Neural-network predictions for real and hypothetical materials (not calculations):

monoclinic Nb3PoIBr3Cl3 (space group Cm) by ML-r²SCAN => r2SCAN high-frequency relative permittivity 6.45
Ge–As–Se–S glass (22 at.% Ge, 35 at.% As, 16 at.% Se and 27 at.% S) by ML-HSE06 (remark: a learned potential made the glass) => estimated band gap (tail states excluded) 2.08 eV
ZnTe/In0.5Al0.5P grown on MgSe0.3125Te0.6875(001) by ML-HSE06 + spin-orbit coupling (remark: this method failed a lab check) => CBM of the second layer relative to the first layer -0.77 eV
orthorhombic CaGe2S4 (space group Pnma), (001) slab by ML-r²SCAN => surface formation energy 0.27 J/m2
orthorhombic La2Fe24Ni3Rh28 (space group Pmma) by ML-HSE06 => estimated electronic band gap 0.00 eV
rhombohedral CdZnTeS (space group R3m) by ML-HSE06 => estimated electronic band gap 1.38 eV
Cu–Si glass (19 at.% Cu and 81 at.% Si) by ML-r²SCAN (remark: a learned potential made the glass) => ρ 4.08 g/cm3
Mg2TeO (space group Pnma), (101) surface by ML-r²SCAN => surface formation energy 0.50 J/m2
B3 ZnO, Li_Zn defect by ML-HSE06 (remark: further charges may be stable) => acceptor ionization energy (1-/0) 0.11 eV
hafnium zirconium oxynitride glass (Hf0.84Zr0.16O0.8N0.8) by ML-r2SCAN+rVV10 (remark: a learned potential made the glass) => Young's modulus E 164 GPa
triclinic Sc4Zr3O12 (space group P-1) by ML-r2SCAN+rVV10 => effective mass of electrons 3.8 m_0
monoclinic Ag3Ce2MnS6 (space group C2/m) by ML-r²SCAN => plasma frequency 0.74 eV
orthorhombic Y4IrGa3 (space group Pmm2) by ML-r²SCAN => formation energy per atom -0.77 eV/atom
cubic BaTe (space group Fm-3m), K_Ba defect, at the defect's most favorable μ limit by ML-r2SCAN+rVV10 with HSE06 band edges (remark: further charges may be stable) => defect formation energy with EF halfway between the VBM and CBM -0.03 eV
orthorhombic Ga3BN4 (space group Cmc21) by ML-HSE06 => estimated electronic band gap 3.80 eV
triclinic CoNi(CO3)2 (space group P-1) by ML-r2SCAN+U and HSE06 => εs 7.3
CoFe2S4 (space group Fd-3m), Co and Fe on each other's sites, charge: 0 by ML-r²SCAN => ΔE for site exchange of a nearby atom pair 0.12 eV
BaHf0.25Sn0.75O3/La0.5Bi0.5YO3 on BaHf0.25Sn0.75O3(001) by an ML model of a dielectric-dependent hybrid + spin-orbit coupling (remark: this method failed a lab check) => CBM of the second layer relative to the first layer 1.19 eV
MgS0.4375Se0.5625/MgS0.5Se0.375Te0.125 grown on GaAs(001) by ML-HSE06 + spin-orbit coupling (remark: this method failed a lab check) => VBM of the first layer relative to the second layer -0.65 eV
Cd0.125Zn0.875O/Al0.5Ga0.5N grown on Al0.625Ga0.375N(0001) by ML-HSE06 + spin-orbit coupling (remark: this method failed a lab check) => CBM of the second layer relative to the first layer 1.34 eV
triclinic K8MgBr10Cl4 (space group P-1) by ML-r²SCAN => modulus of elasticity in shear 5.6 GPa
silicon-carbon glass (71 at.% Si and 29 at.% C, 2.161 g/cm3) by ML-r2SCAN+rVV10 (remark: a learned potential made the glass) => formation energy per atom (E_form) 0.36 eV/atom
tetragonal Ag2SiAs2 (space group I-42d) by ML-r²SCAN (remark: without LO-TO splitting) => maximum zone-center phonon frequency (no LO-TO splitting) 397 cm-1
monoclinic Ta8Al3CoRuRh3 (space group Pm) by ML-r²SCAN => plasma frequency 2.46 eV
amorphous Hf62La28Ta5Si5 oxide by ML-r²SCAN (remark: a learned potential made the glass) => εs 20.0
orthorhombic SrFePdZn5 (space group Fmm2) by ML-r²SCAN => compression modulus 72 GPa
S6Cl15N3O9 (space group C2/c) by ML-r2SCAN+rVV10 => effective mass of electrons 7.0 m_0
triclinic GdSn15Te31I (space group P1) by ML-r2SCAN+rVV10 => compression modulus 18.6 GPa
fcc Pt, dilute Ge solute by ML-r²SCAN => enthalpy of solution from the pure element -0.72 eV
orthorhombic MgB7 (space group Imma), v_Mg defect by ML-r2SCAN with HSE06 band edges (remark: further charges may be stable) => acceptor ionization energy (1-/0) 0.69 eV
monoclinic Na3Mg2US6 (space group C2/m), (100) slab by ML-r2SCAN+rVV10 => surface formation energy 0.58 J/m2
orthorhombic AgNiSbTe3 (space group P212121) by ML-HSE06 => estimated electronic band gap 0.74 eV